Surrogate-model predictions

Calculations on the S_O-Y_Hf pair in HfO2 (Pca21) with estimated HSE06 yield a complex binding energy for total charge -2 of 0.03 eV.